Approximate values from a learned model for real and hypothetical materials.

Formula  Symmetry  Method  E_f [eV/atom]
Ga2Au5F  Pbam  ML-r2SCAN  -0.35